Approximate values from a learned model:

ML-r2SCAN + spin-orbit coupling run on GaSbTe2 [Pnma] finished: conduction spin splitting = 0.0 meV
ML-r2SCAN meta-GGA run on FeZn2V2Sc5 [Pmmm] finished: states at Fermi level = 0.601 per eV per atom
ML-r2SCAN+rVV10 run on In4ZnP4S [R3m] finished: hole mass (along c) = 2.62 m_e
ML-r2SCAN+U run on Gd2ZnCr4Ge2MoO16 [Pc] finished: predicted least direct gap slope with log volume = -0.09 eV
ML-r2SCAN meta-GGA run on Pd4Ni [I4/m] finished: log moment slope with log volume = 0.38
ML-r2SCAN+rVV10 run on Ag3Al9Te2P6Se4 [I-42m], at 300 K finished: frequency below which heat is carried (90%) = 224 cm-1
ML-r2SCAN meta-GGA run on BaNiMgIr2 [R3m] finished: states at Fermi level = 0.526 per eV per atom
ML-r2SCAN meta-GGA run on Nb3O2S [P63/mmc] finished: reflectance (550 nm) = 60.1 %